Properties predicted by machine learning for known or invented materials

According to ML-r2SCAN, against HSE06's band edges, Ag in an interstitial position in calcium metaantimonate (space group P-31m, #162) has a defect's deepest level, from the nearer band edge of 1.41 eV.